Rough figures, taken from calculations and perturbed at random.

Approximate HSE06 hybrid DFT puts the pairing energy for EF at the CBM (> 0 is attractive) for the Be_Ga-S_O associate in monoclinic Ga2O3 at about 0.1 eV.
For C on Si's site next to a vacancy of Si in α-quartz SiO2 (P3221) (remark: C_Si–v_Si(-2) has rearranged away from the named sites; the host may rearrange around C_Si–v_Si(-2); C_Si–v_Si(-2) may not be converged; C_Si–v_Si can rearrange into a lower defect; the host may rearrange around v_Si(-2)), the pairing energy for C_Si^0 + v_Si^2- → (C_Si–v_Si)^2- (> 0 is attractive) at the approximate PBE0 level of theory is 1.23 eV.
Our approximate HSE06 hybrid DFT estimate of the pairing energy for Al_Zr^- + v_O^+ → (Al_Zr–v_O)^0 (> 0 is attractive) for the Al_Zr-v_O associate in HfZrO4 (Pc, ordered alloy) is about 0.5 eV.
Here the pairing energy for Ga_Si^0 + Ga_Si^0 → (Ga_Si–Ga_Si)^0 (> 0 is attractive) for the Ga_Si-Ga_Si associate in α-quartz SiO2 (P3221) is given by approximate PBE0 as 0.64 eV.
Note that the approximate HSE06 hybrid DFT pairing energy for P_C^+ + v_C^- → (P_C–v_C)^0 (> 0 is attractive) for the P_C-v_C associate in C (Fd-3m) is 6.07 eV.
Within the approximate HSE06 hybrid DFT approximation, the pairing energy for F_O^+ + Ti_Hf^2- → (F_O–Ti_Hf)^- (> 0 is attractive) for the F_O-Ti_Hf associate in monoclinic HfO2 takes the value about 0.56 eV.
In the approximate PBE0 description of the F_O-v_O associate in monoclinic HfO2, the pairing energy for F_O^+ + v_O^0 → (F_O–v_O)^+ (> 0 is attractive) is about -0.01 eV.
The value we adopt for the approximate HSE06 hybrid DFT pairing energy for C_O^6+ + Ti_Al^+ → (C_O–Ti_Al)^7+ (> 0 is attractive) of the C_O-Ti_Al associate in α-Al2O3 (remark: C_O–Ti_Al(+7) may not be converged; the host may rearrange around C_O–Ti_Al(+7); C_O(+6) may not be converged) is -2.3 eV.
For the Mg_Zr-Ta_Zr associate in monoclinic ZrO2 (P21/c) (remark: the host may rearrange around Mg_Zr–Ta_Zr(+2); the host may rearrange around Mg_Zr(+1)), the approximate HSE06 hybrid DFT pairing energy for Mg_Zr^+ + Ta_Zr^+ → (Mg_Zr–Ta_Zr)^2+ (> 0 is attractive) is about 0.23 eV.
For reference, the approximate HSE06 hybrid DFT pairing energy for EF at the VBM (> 0 is attractive) for the Mn_Ga-N_i associate in GaN is -0.35 eV.
System: the P_Si-v_Si associate in 4H-SiC (remark: P_Si–v_Si(+1) can rearrange into a lower defect; P_Si–v_Si can rearrange into a lower defect; v_Si can rearrange into a lower defect); functional: approximate HSE06 hybrid DFT; pairing energy for P_Si^+ + v_Si^0 → (P_Si–v_Si)^+ (> 0 is attractive): about -0.25 eV.
The table lists the approximate HSE06 hybrid DFT pairing energy for N_O^- + Zn_i^2+ → (N_O–Zn_i)^+ (> 0 is attractive) for N on O's site next to interstitial Zn in wurtzite ZnO (P63mc) as 1.67 eV.
This section concerns the Zr_Sc-v_Sc associate in bixbyite Sc2O3, whose pairing energy for Zr_Sc^+ + v_Sc^3- → (Zr_Sc–v_Sc)^2- (> 0 is attractive) in approximate PBE0 is about 0.9 eV.
Evaluating the pairing energy for C_B^+ + v_N^0 → (C_B–v_N)^+ (> 0 is attractive) for C on B's site next to a vacancy of N in h-BN (P63/mmc) (remark: C_B–v_N can rearrange into a lower defect) with approximate PBE0 gives about 0.5 eV.
What does approximate HSE06 hybrid DFT give for the pairing energy for v_Ti^4- + H_i^+ → (v_Ti–H_i)^3- (> 0 is attractive) of the v_Ti-H_i associate in tetragonal SrTiO3 (remark: sensitive to the host's soft mode; the perfect host can distort, which the reference lacks; v_Ti can rearrange into a lower defect)? 1.26 eV.
